Rough figures, taken from calculations and perturbed at random.

Within the approximate PBE0 approximation, the metastable transition level above valence band (+1/0) for P on Si's site in ZrSiO4 (I41/amd) takes the value about 6.2 eV.
For a pair made of hydrogen at an interstitial site and zirconium replacing yttrium in C-type Y₂O₃, approximate r2SCAN meta-GGA gives the metastable transition level above valence band (+2/+1) as 4.16 eV.
Estimated metastable transition level above valence band (-1/-2) for a pair made of silicon replacing yttrium and nitrogen replacing oxygen in cubic Y₂O₃ (approximate r2SCAN meta-GGA): about 4.2 eV.
Question: For a pair made of silicon on the hafnium site and phosphorus replacing silicon in zircon-type HfSiO₄, what is the metastable transition level above valence band (-2/-3) in approximate r2SCAN meta-GGA? Answer: about 4.5 eV.
Question: For a pair made of hafnium replacing indium and carbon replacing oxygen in bixbyite In₂O₃ (Ia3̄) (remark: the host may rearrange around C_O–Hf_In(+5); C_O–Hf_In(+5) may not be converged), what is the metastable transition level above valence band (+6/+5) in approximate HSE06 hybrid DFT? Answer: about 1.09 eV.
Note on a pair made of lithium replacing gallium and lithium replacing gallium in β-Ga₂O₃ (C2/m): metastable transition level above valence band (-1/-2) with approximate r2SCAN meta-GGA is 1.62 eV.
Approximate r2SCAN meta-GGA puts the metastable transition level above valence band (+2/+1) for a pair made of a native nitrogen interstitial and phosphorus replacing nitrogen in hexagonal GaN at 0.7 eV.
